Estimates, from a fitted model

# ML-estimated thermal conductivity k [W/(m K)]; ML-estimated polycrystalline shear modulus [GPa]; ML-estimated atomic volume [Å³]
InTe0.4Sb0.6 [I4/mcm] 10 21.4 29
Cs6RbV2SbS10 0.50 7.8 34
Rb3Bi2I6Cl3 0.24 6.9 41
LiAgSe 1.0 20.2 19.2
K3Tb2I6Cl3 0.52 7.3 38
GeCl2 1.6 9.1 26
YbTlS2 1.4 24.4 25
Li6.25PS4O1.6Cl0.4 1.6 22.1 15.8
KInSe1.98S0.02O6 1.8 19.2 15.7
SmCoCuPS6 1.3 25.6 20
CsNi2Se3 1.4 11.0 26
cubic ZnSe0.92S0.08 [F-43m] 7.1 29.2 22
SnSbSe 1.2 19.4 28
YPdIn 13 30.7 22
KNd2TaO6 1.7 53 15.1
Al0.43Ga0.57As 14 44.3 23
Gd6Ni2SiO13 2.0 64 12.8
Sm2Ce2S7 1.1 38.0 23
RbLaTi2O6 2.1 77 12.8
Cd8Sn3Ge [Fm-3m] 25 19.0 25
monoclinic Nd2Cu2PbO6 [C2/c] 2.5 58 13.5
CsLaSe2 1.5 18.6 36
AlGe7 20 40.9 22
Ni2PbO4 5.1 52 11.2